# Output of a DFT surrogate for known or invented materials (not calculations)

| Crystal | Space group | Functional | Formation enthalpy [eV atom⁻¹] |
|---|---|---|---|
| BiOs7Se16 | Amm2 | ML-r2SCAN+rVV10 | -0.21 |